Compound & Symmetry & System & Functional & Remark & Ionization energy [eV] \\
\hline
KSrDyWO$_6$ & F$\bar{4}$3m & (100) slab & ML-DFT (r2SCAN) & 4f levels left out & 4.50 \\
RbInI$_4$ & P2/c & (100) slab & ML-DFT (r2SCAN) & - & 6.60 \\